Estimates, from a fitted model

Table. ML-estimated band gap [eV].
GdErO3 | 5.77
LaY2RbS7 | 2.37
FeAs1.88Zr0.12 | 0.11
Al5SrLiO9 | 6.43
ZrCdO3 | 4.31
NiTeWSeS | 0.40
CsSiHgCl7 | 3.95
B7Sb3P4 | 1.70
Bi10O24Se2.8S0.2 | 3.24
Zn0.89Al0.11O | 3.51
C0.9N0.1O2 (#205) | 4.46
K3Ta2As0.95Ge0.05S11 | 2.18
MgSnSe2 | 1.25
Cs0.8Ni1.12Zn0.48Se2 (#87) | 0.94
Ne0.9Gd0.1 | 10.79
Rb0.8K0.2Sb3F10 | 5.17
PtMg6O8 | 3.24
TbKS4 | 2.42
Cu6PSe5Br | 1.68
ZnTl3Cl5 | 4.00
RhOF | 1.84
LaCs9TeCl10 | 4.85
TiCa2O4 (#55) | 4.19
HfCoO3 | 3.08